W with I in solid solution (600 K)
functional: ML-r2SCAN
ΔG_seg at grain boundaries: -2.36 eV